Approximate values: calculated results with some random noise added.

The transfer energy from bulk Ge to bulk Si0.5Ge0.5 that approximate HSE06 assigns to substitutional B on Ge or Si sites at the Si0.5Ge0.5/Ge(001) interface (sheet concentration of 1.55×10¹⁴ atoms/cm²) (remark: the alloy is an ordered stand-in) is about 0.18 eV.
Note that the approximate HSE06 complex binding energy (energy cost of separating the pair) for neutral pair from neutral constituents for O on N's site next to a vacancy of Si in β-Si3N4 (P63/m) (remark: the host may rearrange around O_N–v_Si(0); O_N–v_Si can rearrange into a lower defect; the host may rearrange around O_N(0); v_Si can rearrange into a lower defect) is 5.92 eV.
The segregation energy relative to bulk silicon for Bi in place of Ge or Si at the interface of Si0.5Ge0.5 on Si(110) (1.19×10¹⁴ per cm²) (remark: the alloy is an ordered stand-in), according to approximate HSE06, is 0.06 eV.
Approximate r²SCAN+rVV10 with HSE06 band edges | PtSe2 on Sb2Te3 | barrier height for electrons going from Sb2Te3 to PtSe2 | 0.49 eV
Result for Fe migration by the interstitial mechanism in Al2O3 (R-3c, corundum, charge +2) (remark: At the highest saddle the closed shell isn't the lowest electronic state; If the spin changes on the way, to 4 unpaired electrons, the barrier in r2SCAN could be as low as 3.06 eV; If the spin changes on the way, to 4 unpaired electrons, the barrier in HSE06 could be as low as 2.54 eV; If the spin changes on the way, to 2 unpaired electrons, the barrier in r2SCAN in the smaller cell could be as low as 3.61 eV), approximate r2SCAN level, three-dimensional diffusion barrier (upper limit): about 5.19 eV.
The E_seg relative to the bulk that approximate r²SCAN (VASP, relaxed) assigns to B for Si in plane 2 (site 2, with 4 Si as neighbours) at a contact of amorphous Ni0.50Si0.50 on Si, sample 4 is about -0.11 eV.
